These calculated values have been blurred a little, so none is exact

We ran approximate HSE06 on the V_Si-Li_i pair in α-quartz SiO2 (remark: the host may rearrange around v_Si–Li_i(-1)) and found that its transition level below conduction band (-1/-2) is 3.97 eV.